According to ML-r2SCAN+U, with HSE06's ε∞, Na₂CaTiO₄ in No. 57 has a static dielectric constant ε0 of 9.
According to ML-HSE06, a (010) slab of Gd₂V₂O₇ in No. 2 (from the bulk band edges) has an ionization potential of 4.9 eV.
At the ML-r2SCAN with HSE06 band edges level, substitutional Ir on the Sc site (IrSc) in La₃ScO₆ in No. 36 (growth conditions giving the lowest defect formation energy) (remark: further charges may be stable) shows a formation energy ΔEf with the Fermi level at the center of the bandgap of 1.0 eV.
At the ML-r²SCAN level, ordered Ba₀.₅Sr₀.₅O in No. 141 shows an electronic part of the relative permittivity at the r²SCAN level of 3.7.